These calculated values have been blurred a little, so none is exact

Within approximate HSE06, the Ti-on-Ga substitution paired with the Ca-on-Ga substitution at nearest-neighbour distance in monoclinic Ga2O3 is found to have an equilibrium binding energy at the host's own trapped hole's level of 0.41 eV.

Silicon replacing a hafnium atom next to an extra, interstitial copper atom in monoclinic HfO2 in P21/c was studied in approximate HSE06, where its fixed-charge binding energy (q = +3) equals 1.46 eV.

B on Si's site next to interstitial K in α-quartz SiO2 was studied in approximate HSE06, where its energy released by the reaction B_Si(0) + K_i(+1) → B_Si–K_i(+1) equals 0.86 eV.